* melt-quenched amorphous Si53N47 (density 2.305 g/cm³): ML-r2SCAN+rVV10 (remark: a learned potential made the glass; the potential biases the coordination) mean coordination 3.4